Q: What does ML-r2SCAN give for a dilute solid solution of silicon in zirconium (#194)?
A: The impurity solution energy relative to its pure element is -0.98 eV.

Task: estimate the ML-r2SCAN result for Bi in Pd at 850 K.
Answer: grain boundary segregation free energy -0.38 eV

Q: What does ML-r2SCAN give for Tb4AsP3 (P1)?
A: The ωp is 1.36 eV.

Q: What does ML-r2SCAN give for TiCsIO6 (#149)?
A: The estimated electronic band gap is 2.47 eV.

Q: What does ML-r2SCAN give for YCuSe2 (#156)?
A: The static dielectric constant is 15.1.

Q: What does ML-HSE06 give for Pb7I2F12 (#174)?
A: The high-frequency dielectric constant is 4.03.

Q: What does ML-r2SCAN give for amorphous SiO2/HfO2 with a mixed-oxide dipole layer (75% Mg, 25% Pb) (remark: a learned potential made the glass; this method failed a lab check; the HfO2 is largely crystalline)?
A: The gate threshold voltage shift is -0.549 V.

Q: What does ML-r2SCAN, quasi-harmonic to first order give for Fe3Er2Si5 (#128)?
A: The αV/3 at room temperature (r2SCAN) is 9.1 ppm/K.

Task: estimate the ML-r2SCAN result for the (20-21) face of OsSb2O7 (#187).
Answer: electron work function 6.11 eV

Task: estimate the ML-r2SCAN result for LiSr2RuO4F (P21/m).
Answer: static dielectric constant 17.6

Q: What does ML-HSE06 on a learned potential's paths give for vacancy-mediated O self-diffusion in In3GdP2O11 (#164) (ion charge: -2, path: the easiest)?
A: The migration barrier is 0.58 eV.

Task: estimate the ML-PBEsol result for Al2NiFe (#123).
Answer: intrinsic resistivity at 300 K 9.6 micro-ohm cm